Predictions of a model fitted to DFT for known or invented materials.

FeRu₄Si (P6̄m2)
functional: ML-r2SCAN meta-GGA
ρ(300 K): 52 μΩ cm

LuNi₂Pt₃ (I4/mmm)
functional: an ML model of the bands' velocities (r2SCAN, with PBEsol's spin-orbit correction)
unscreened plasma frequency ωp from the r²SCAN functional: 3.97 eV

amorphous As₁₀S₈₆Se₄
functional: an ML model of a learned potential
ρ_mass: 2.29 g cm⁻³

V5Se4 (I4/m), (110) surface
functional: ML-RPBE
adsorption energy of atomic hydrogen at the GGA-RPBE level: 0.48 eV

Ti4MoTe4 (I4/m)
functional: ML-DFT (PBEsol)
heat of formation: -0.65 eV per atom

In₃PdZr₆ (Cmcm)
functional: ML-GW (G0W0 from HSE06)
predicted band gap: 0.31 eV

zinc-blende ZnTe(110)/rhombohedral AlF₃(011̄2) interface
functional: ML-r2SCAN+rVV10 with HSE06 band edges
valence band offset (ZnTe relative to AlF₃): 7.02 eV

fluorite CaF₂(111) grown on orthorhombic Cs₂Se₃(110)
functional: ML-r2SCAN+rVV10
remark: this method failed a lab check
W_sep: 0.20 J/m²

amorphous Ta₂O₅-SiO₂-TiO₂-Bi₂O₃ (34.3 mol% SiO₂, 22.9 mol% TiO₂ and 6.4 mol% Bi₂O₃, balance Ta₂O₅)
functional: ML-r2SCAN meta-GGA
remark: a learned potential made the glass
static dielectric constant ε0: 15.0

I₇KSc₂ (Pnma)
functional: ML-r2SCAN meta-GGA
incompressibility: 11.1 GPa

Au2CS2 (Cmm2)
functional: ML-r2SCAN+D4
incompressibility: 28.9 GPa

Ba4MnTiO8 (Cmmm)
functional: ML-r2SCAN+U
effective mass (holes): 2.27 m0

MgZr2Te3 (R-3m)
functional: ML-HSE06 hybrid DFT
predicted band gap: 0.00 eV

Ac₃La₃O₃₁P₁₂Se₃ (I4mm)
functional: ML-r2SCAN+rVV10
shear modulus: 29.1 GPa

LaIr₅/Si(111) metal-semiconductor junction, with Ag segregated at the interface
functional: ML-r2SCAN meta-GGA
interface energy: -1.36 J/m²

ZnZr (Cmcm)
functional: ML-r2SCAN+rVV10
heat of formation: -0.29 eV per atom